Estimated by a model fitted to DFT

{"compound": "baddeleyite-type HfO2", "system": "Fe-on-Hf substitution next to a Sc-on-Hf substitution", "method": "surrogate HSE06", "remark": "shallow levels aren't counted", "transition level above valence band (-2/-3) [eV]": 3.63}